# Predictions of a model fitted to DFT for known or invented materials

[ML-r2SCAN+rVV10 with HSE06 band edges] Sr3LaSm2Te3As3 (space group Cmc21), vacancy on the arsenic sublattice (V_{As}) (remark: further charges may be stable; 4f levels left out): charge-state transition level (+/0) referenced to the VBM = 0.98 eV
[ML-hybrid DFT (HSE06)] CdZn2O3 (space group Imm2), vacancy on the zinc sublattice (V_{Zn}) (remark: further charges may be stable): charge-state transition level (+/0) referenced to the VBM = 0.49 eV
[ML-r2SCAN+rVV10 with HSE06 band edges] ordered Mg0.5Zn0.5Te (space group Cm), neodymium-for-zinc substitution (Nd_{Zn}) (remark: further charges may be stable; 4f levels left out): charge-state transition level (+/0) referenced to the VBM = 2.23 eV
[ML-hybrid DFT (HSE06)] Ga3AlAs4 (space group P-43m), Si on Ga's site (remark: further charges may be stable): charge-state transition level (+/0) referenced to the VBM = 1.67 eV
[ML-r2SCAN with HSE06 band edges] olivine-type MgAl2S4, aluminum on the sulfur site (Al_{S}) (remark: further charges may be stable): charge-state transition level (+/0) referenced to the VBM = 2.90 eV
[ML-r2SCAN with HSE06 band edges] NaLaGa4S8 (space group Fddd), zirconium-for-lanthanum substitution (Zr_{La}) (remark: further charges may be stable): charge-state transition level (+/0) referenced to the VBM = 2.03 eV
[ML-r2SCAN with HSE06 band edges] YIn4N5 (space group P21), Si on N's site (remark: further charges may be stable): charge-state transition level (+/0) referenced to the VBM = 1.05 eV
[ML-r2SCAN with HSE06 band edges] Ca2TaBeGaO7 (space group P21/c), F on O's site (remark: further charges may be stable): charge-state transition level (+/0) referenced to the VBM = 4.89 eV
[ML-r2SCAN+rVV10 with HSE06 band edges] ZnIn2Se2S2 (space group P1), Zn on S's site (remark: further charges may be stable): charge-state transition level (+/0) referenced to the VBM = 1.33 eV
[ML-hybrid DFT (HSE06)] cubic antiperovskite Ca3SbN, vacancy on the nitrogen sublattice (V_{N}) (remark: further charges may be stable): charge-state transition level (+/0) referenced to the VBM = 1.20 eV
[ML-r2SCAN+rVV10 with HSE06 band edges] Cd3SeS2 (space group Fdd2), In on Cd's site (remark: further charges may be stable): charge-state transition level (+/0) referenced to the VBM = 1.86 eV
[ML-hybrid DFT (HSE06)] Cu3VSe4 (space group P-43m), hydrogen interstitial (H_{i}) (remark: further charges may be stable): charge-state transition level (+/0) referenced to the VBM = 0.33 eV